ML-r²SCAN with HSE06 band edges predicts that HfRh3 on GaN(000-1) (remark: this method failed a lab check) has an n-type Schottky barrier of 1.2 eV.
ML-r²SCAN with HSE06 band edges predicts that F-terminated diamond (001) contacted by ScSi (remark: this method failed a lab check) has an n-type Schottky barrier of 0.4 eV.
ML-r²SCAN with HSE06 band edges predicts that c-BN (001) contacted by ScPt₃ (remark: this method failed a lab check) has an n-type Schottky barrier of 3.5 eV.
ML-r²SCAN with HSE06 band edges gives Nb3Ir on c-BN(001) (remark: this method failed a lab check) an n-type Schottky barrier of 3.5 eV.